# Output of a DFT surrogate for materials that may not exist (not simulated directly)

ML-r2SCAN gives MnFe$_{5}$B$_{3}$ [Fmmm, orthorhombic] a vibrational free energy (200 K) of 53.3 meV/atom. ML-r2SCAN+U gives Ca$_{4}$BeO$_{6}$ [R$\bar{3}$c, rhombohedral] a vibrational free energy (200 K) of 54.2 meV/atom. ML-r2SCAN+rVV10 predicts that CdAl$_{2}$GeN$_{4}$ [Pmn2$_{1}$, orthorhombic] has a vibrational free energy (200 K) of 77.5 meV/atom. ML-r2SCAN+rVV10 predicts that GaSiS3 [P4332] has a vibrational free energy (200 K) of 31.2 meV/atom. ML-r2SCAN+U gives Cs3CoFe3O8 [P1] a vibrational free energy (200 K) of 33.9 meV/atom. ML-r2SCAN predicts that ordered ZnTe$_{0.2}$S$_{0.8}$ [I$\bar{4}$m2, tetragonal] has a vibrational free energy (200 K) of 13.0 meV/atom. ML-r2SCAN predicts that SrSc$_{4}$Ge$_{5}$O$_{17}$ [P2$_{1}$/m, monoclinic] has a vibrational free energy (200 K) of 63.5 meV/atom. ML-r2SCAN+rVV10 predicts that BaCeAs$_{2}$ [Fd$\bar{3}$m, cubic] has a vibrational free energy (200 K) of -10.8 meV/atom. ML-r2SCAN+rVV10 predicts that HfPS4 [C2/m] has a vibrational free energy (200 K) of 29.3 meV/atom. ML-r2SCAN+rVV10 predicts that CsRbPbCl$_{6}$ [Cm, monoclinic] has a vibrational free energy (200 K) of -16.7 meV/atom. ML-r2SCAN predicts that CaBe$_{2}$P$_{2}$ [P$\bar{3}$m1, trigonal] has a vibrational free energy (200 K) of 51.9 meV/atom. ML-r2SCAN predicts that BaIr$_{3}$Rh$_{4}$O$_{13}$ [P3m1, trigonal] has a vibrational free energy (200 K) of 61.3 meV/atom. ML-r2SCAN+rVV10 gives CaF2 [Pnnm] a vibrational free energy (200 K) of 32.8 meV/atom. ML-r2SCAN gives potassium trifluoroberyllate [Pnma, orthorhombic] a vibrational free energy (200 K) of 47.4 meV/atom. ML-r2SCAN gives germanium carbide [R3m, rhombohedral] a vibrational free energy (200 K) of 82.1 meV/atom. ML-r2SCAN+U gives BiGaO$_{3}$ [R3c, rhombohedral] a vibrational free energy (200 K) of 42.4 meV/atom.